Compound & Space group & Method & ΔHf [eV per atom] \\
\hline
Li4GeIrO6 & P21 & ML-r2SCAN & -1.82 \\
Fe1 Po1 Zr1 & F-43m, #216 & ML-r2SCAN & -0.14 \\
B1 Cs3 Rh1 Se3 & Fmm2, #42 & ML-optB86b-vdW & -0.81 \\
Cd1 F6 Tl4 & R-3c, #167 & ML-r²SCAN+U & -2.03 \\
O6 Ta1 Ti2 & Pbcm, #57 & ML-r²SCAN+U+rVV10 & -3.27 \\
O14 Zn13 & R-3, #148 & ML-r²SCAN+U & -1.51 \\
Co5 O9 Si3 Ti15 & Pnma, #62 & ML-r2SCAN & -1.84 \\
Mn4 O12 Pt3 Th1 & Im-3, #204 & ML-r2SCAN & -1.80 \\